Approximate values from a learned model for real and hypothetical materials (not calculations)

With ML-r2SCAN+rVV10, we obtain for non-crystalline Ta₀.₈₅Ca₀.₁₅O₀.₈₉N₀.₉₂ (remark: a learned potential made the glass) a modulus of elasticity of 129 GPa.
With ML-r2SCAN+rVV10, we obtain for non-crystalline ZrO₂–Ta₂O₅–HfO₂ (47.3 mol% ZrO₂, 21.2 mol% Ta₂O₅, 31.5 mol% HfO₂) (remark: a learned potential made the glass) a modulus of elasticity of 123 GPa.
Calculations on amorphous Fe52Si48 oxide with ML-r2SCAN+rVV10 (remark: a learned potential made the glass) yield a modulus of elasticity of 68 GPa.
Calculations on non-crystalline ZrO₂–Y₂O₃ (98 mol% ZrO₂, 2 mol% Y₂O₃) with ML-r2SCAN+rVV10 (remark: a learned potential made the glass) yield a modulus of elasticity of 140 GPa.
With ML-r2SCAN+rVV10, we obtain for non-crystalline HfO₂-TeO₂-TiO₂ (molar ratio 45:31:24) (remark: a learned potential made the glass) a modulus of elasticity of 93 GPa.
Calculations on non-crystalline HfO₂–La₂O₃–TiO₂ (85.9 mol% HfO₂, 8.7 mol% La₂O₃, 5.4 mol% TiO₂) with ML-r2SCAN+rVV10 (remark: a learned potential made the glass) yield a modulus of elasticity of 132 GPa.
Calculations on amorphous Ge40Si29Y27Mo4 oxide with ML-r2SCAN+rVV10 (remark: a learned potential made the glass) yield a modulus of elasticity of 74 GPa.
With ML-r2SCAN+rVV10, we obtain for non-crystalline Ta₂O₅–ZnO–TiO₂–GeO₂ (37 mol% Ta₂O₅, 30.1 mol% ZnO, 17.8 mol% TiO₂, 15.1 mol% GeO₂) (remark: a learned potential made the glass) a modulus of elasticity of 92 GPa.
With ML-r2SCAN+rVV10, we obtain for non-crystalline Bi₀.₈₅Sn₀.₁₅O₀.₉₂N₀.₄₃ (remark: a learned potential made the glass) a modulus of elasticity of 51 GPa.
With ML-r2SCAN+rVV10, we obtain for a-Co₇₃Si₂₇ (at.%, mass density 2.137 g cm⁻³) (remark: a learned potential made the glass) a modulus of elasticity of 186 GPa.
With ML-r2SCAN+rVV10, we obtain for non-crystalline Al₂O₃–MgO–SiO₂–Nb₂O₅ (32.4 mol% Al₂O₃, 34.5 mol% MgO, 27.6 mol% SiO₂, 5.5 mol% Nb₂O₅) (remark: a learned potential made the glass) a modulus of elasticity of 115 GPa.
Calculations on amorphous Si76Al16Ca8 oxynitride with 20% N with ML-r2SCAN+rVV10 (remark: a learned potential made the glass) yield a modulus of elasticity of 102 GPa.
With ML-r²SCAN, we obtain for amorphous Fe21Co20La25Zr34 (remark: a learned potential made the glass; the modulus is about 15% above a fully relaxed glass's) a modulus of elasticity of 50 GPa.
Calculations on non-crystalline Si₀.₅₁Al₀.₃₄Zr₀.₁₅O₁.₄₂N₀.₂₇ with ML-r2SCAN+rVV10 (remark: a learned potential made the glass) yield a modulus of elasticity of 116 GPa.
Calculations on non-crystalline Ga₂₅In₁₁Ge₂₂Se₄₂ (at.%) with ML-r2SCAN+rVV10 (remark: a learned potential made the glass) yield a modulus of elasticity of 47 GPa.
With ML-r2SCAN+rVV10, we obtain for non-crystalline HfO₂–Sc₂O₃ (82.4 mol% HfO₂, 17.6 mol% Sc₂O₃) (remark: a learned potential made the glass) a modulus of elasticity of 147 GPa.